Output of a DFT surrogate for materials that may not exist (not first-principles results):

Formula, Space group, Case, Theory, Result
HgCu₄Ga₂In₂S₉, I4̄, -, ML-r2SCAN, specific isochoric heat capacity c_v at T = 298 K 0.368 kJ/(kg K)
Pd(111) in contact with KCl(110), -, -, ML-r2SCAN+rVV10, interfacial separation 2.60 Å
monoclinic Ta₂Te₃(201̄)/C-type Lu₂O₃(110) junction, -, -, ML-r2SCAN+rVV10, interface dipole barrier 0.37 eV
IrLaCa₃, C2/m, -, ML-r2SCAN, Θ_D 182 K
GaPt₆Ta, P4/mmm, -, ML-r2SCAN, α_s (opaque sample) 42.3 %
Ba3NiRu2O9, P-3m1, -, ML-r2SCAN+U, universal elastic anisotropy (A_U) 0.094
Ni2PtPd3, P4/mmm, -, ML-r2SCAN, luminous transmittance T_lum for a 10 nm thin film 22.2 %
Ta4GeSbPd3Pt5, I4/m, -, ML-r2SCAN, cohesive energy 6.24 eV/atom
HgMgGe₂As₄, I4̄, evaluated at temperature T = 300 K, ML-r2SCAN, volumetric heat capacity at constant volume 1.54 MJ/(m³ K)
V₃S₄, P3̄m1, -, ML-r2SCAN, B 68 GPa
LaCuS₂O₈, P2₁, -, ML-r2SCAN shifted to the HSE06 gap, Abbe coefficient 56.1
Cd₃La, Cmcm, -, ML-r2SCAN, minimum unscreened plasma energy over polarizations 3.24 eV
(001) Fe₂Rb₄O₅ surface, Cmce, -, ML-r2SCAN+U, height of occupied surface states above the valence-band maximum (VBM) 0.367 eV
HfOZn₅, P4/mmm, -, ML-r2SCAN, ρ_0λ product 14.2 ×10⁻¹⁶ Ω m²
GaSrCu2, Cmm2, -, ML-r2SCAN+rVV10, ε_2 at 1.5 eV excluding the intraband (Drude) term 19.3
VOsZnO₆, P4₂nm, -, ML-r2SCAN, elastic constant C66 189.6 GPa
SnB₄Se₇, Pmn2₁, -, ML-r2SCAN, F_vib(50 K) 54.0 meV per atom
MgSb₂O₆, P321, -, ML-r2SCAN+rVV10, Young's modulus of elasticity 262 GPa
Au₂RhMn, P4/mmm, -, ML-r2SCAN, unscreened Drude plasma energy 4.82 eV
(NH4)2ZnF4, P21/c, at 300 K, ML-r2SCAN, tunnelling contribution as a percentage of thermal conductivity 27.8
AgGaIF3, P1, -, ML-r2SCAN, r2SCAN gap without SOC 2.80 eV
Zr₃CuBa₃, Imm2, -, ML-r2SCAN+rVV10, magnetic moment 0.001 Bohr magnetons per atom
Be₂₈Hf₂YGe₃B₁₄, P3̄m1, -, ML-r2SCAN, F_vib(298 K) 85 meV per atom
Ni₈Sc₅Y₃, Pm3̄m, -, ML-r2SCAN, ε_2 at 1.5 eV excluding the intraband (Drude) term 9.1